At the ML-r2SCAN level, K6H5Cl [C2/m] shows a hole effective mass of 5.9 m_0.
At the ML-DD-RSH-CAM level, a vanadium dopant on an Y site in Ca$_2$La$_3$YS$_8$ [P-1] (remark: further charges may be stable) shows a donor level (+1/0) above E$_v$ of 0.66 eV.
At the ML-r2SCAN+rVV10 level, RbAgRuCl$_6$ [C2] shows a hole effective mass of 6.7 m_0.
At the ML-r2SCAN+rVV10 level, monolayer α-In$_2$Se$_3$ (tetrahedral In down)/NiSi$_2$(110) shows a work of separation without relaxation of 0.33 J/m².
At the ML-HSE06 + spin-orbit coupling level, the interface of GaAs with In$_{0.5}$Al$_{0.375}$Ga$_{0.125}$As$_{0.9375}$P$_{0.0625}$ on a (001) GaAs substrate (remark: this method failed a lab check) shows an electron barrier from the first layer into the second layer of -0.01 eV.
According to ML-r2SCAN, NbAl3 on Ga2AsSb(110) has an interface energy per unit area of 1.28 J/m².
According to ML-HSE06 + spin-orbit coupling, the interface of AlAs with Ge$_{0.96875}$Si$_{0.03125}$ on a (001) InP substrate (remark: this method failed a lab check) has a hole barrier from the first layer into the second layer of -1.12 eV.
At the ML-r2SCAN level, Si(111) with a Re$_3$B overlayer shows an interface energy per unit area of 1.30 J/m².
According to ML-r2SCAN with HSE06 band edges, NbPd3 on H-terminated diamond(111) (remark: this method failed a lab check) has an n-type Schottky barrier of 4.62 eV.
According to ML-r2SCAN, a Na$_2$InSbS$_4$(11-20) slab [R3m] (from the bulk band edges) has an ionization energy of 4.92 eV.
According to an ML model of the study of a defect (r2SCAN+rVV10, against HSE06's band edges), F in an interstitial position ($\mathrm{F_{i}}$) in Cu$_2$CdGeTe$_2$Se$_2$ [C2] (remark: further charges may be stable) has a defect formation enthalpy at mid-gap E$_F$ under the growth conditions most favourable to the defect of 1.06 eV.
At the ML-r2SCAN level, Bi at infinite dilution in face-centered cubic zinc metal shows a ΔH$_{sol}$ (elemental solute reference) of 1.47 eV.
At the ML-HSE06 level, a Li dopant on a Ba site (LiBa) in BaGaSnH [P3m1] (remark: further charges may be stable) shows a donor level (+1/0) above E$_v$ of 0.01 eV.
At the ML-r2SCAN level, AlNb$_3$O$_9$ [C2/c] shows a rigidity modulus of 21.4 GPa.
According to an ML model of the study of a defect (r2SCAN, against HSE06's band edges), a Te substitutional (TeSi) in elemental silicon [Cmcm] (remark: further charges may be stable) has a defect formation enthalpy at mid-gap E$_F$ under the growth conditions most favourable to the defect of 1.90 eV.
At the ML-r2SCAN+rVV10 level, Ta$_2$O$_5$-CaO glass (molar ratio 44.9:55.1) (remark: a learned potential made the glass) shows a dens. of 6.47 g/cm^3.